Ca2Hf3Mo3C3N6 (R-3m) | ML-DFT (r2SCAN) | predicted bandgap energy: 0.00 eV
iridium zinc silicide Ir3Zn2Si (P-3m1) | ML-DFT (r2SCAN) | predicted bandgap energy: 0.00 eV
intermetallic RaRuBi2 (I4/mmm) | ML-r2SCAN+rVV10 | predicted bandgap energy: 0.00 eV
chromium tin arsenide CrSn3As4 (Pmmm) | ML-DFT (r2SCAN) | predicted bandgap energy: 0.00 eV